According to ML-r²SCAN+rVV10, Ba3Ge5S9 (#35) has an estimated band gap of 1.83 eV. At the ML-r²SCAN with HSE06 band edges level, a holmium/gallium nitride (10-10) Schottky junction (remark: this method failed a lab check; 4f levels left out) shows an electron barrier of 0.67 eV. At the ML-r2SCAN level, Be2MgMoO6 (#225) shows a hole mass of 1.82 m_e. At the ML-HSEsol level, Zn2Ge2As3P (#5) (remark: without LO-TO splitting) shows a highest zone-center phonon frequency of 367 cm⁻¹. According to ML-r²SCAN+rVV10, the (01-1) surface plane of LaY3Si2Se8 (#2) has a surface energy of 0.54 J/m². According to an ML model of a dielectric-dependent hybrid+SOC, Y0.5Bi0.5ScO3/AgTaO3 on CaZrO3(001) (remark: this method failed a lab check) has an electron barrier from the first layer into the second of -1.20 eV. At the ML-r²SCAN with HSE06's shift level, amorphous Ti-Nb-Ba-Ga-O (cation ratio Ti:Nb:Ba:Ga = 49:23:23:5) (remark: a learned potential made the glass; this method failed a lab check) shows an estimated Tauc gap of 4.32 eV. At the ML model of a dielectric-dependent hybrid+SOC level, a β-(Al0.375Ga0.625)2O3/β-Al0.25In0.25Ga1.5O3 heterostructure grown on β-Al1.25Ga0.75O3(−201) (remark: this method failed a lab check) shows an electron barrier from the first layer into the second of -0.59 eV.